Learned estimates of DFT results for materials that may not exist (not calculations)

Ag₃GaO₁₅Sr₂Ta₄ (space group Fm3̄m) | ML-r2SCAN | static dielectric constant: 87
C22H14N2 (space group P-1) | ML-r2SCAN | static dielectric constant: 4.0
ZnHfN2 (space group R-3m) | ML-r2SCAN | static dielectric constant: 64
Ca4BiAsO (space group I4mm) | ML-r2SCAN | static dielectric constant: 19
ILaTe (space group P3m1) | ML-r²SCAN and r²SCAN+rVV10 | static dielectric constant: 11
Ca₃GaK₃P₄ (space group P6₃mc) | ML-r2SCAN | static dielectric constant: 12
F₁₀MgNiSb₂ (space group P1̄) | ML-r²SCAN+U and HSE06 | static dielectric constant: 8
K₆O₇Ti₂ (space group P2₁/c) | ML-PBE0 | static dielectric constant: 8
C₄N₆Ni (space group Pnnm) | ML-r²SCAN and HSE06 | static dielectric constant: 3.9
AgCo₄Lu₄O₁₂Rb₃ (space group R3̄) | ML-r2SCAN | static dielectric constant: 13
F₁₅Ge₃LuMg (space group R3̄) | ML-r²SCAN and HSE06 | static dielectric constant: 6.3
Ba₂(SO₄)₂·H₂O (space group P3₁) | ML-r²SCANh | static dielectric constant: 7